Estimated by a model fitted to DFT

Task: estimate the ML-estimated r²SCAN+rVV10 result for cubic Dy₂O₃(110) on a monoclinic ScNbO₄(110) substrate.
Answer: interfacial work of separation 2.8 J m⁻²

Q: What does ML-estimated r²SCAN+rVV10 give for hexagonal Hf₅Ge₃(101̄0) on a rutile IrO₂(100) substrate?
A: The interfacial work of separation is 6 J m⁻².

Task: estimate the ML-estimated r²SCAN+rVV10 result for Fm-3m Ar(111) on I-42m Cu2CdSiTe4(001).
Answer: interfacial work of separation 0.1 J m⁻²

Task: estimate the ML-estimated r²SCAN+rVV10 result for antifluorite Rh₂P(111) on a rhombohedral Pt₂Te₃(0001) substrate.
Answer: interfacial work of separation 1.6 J m⁻²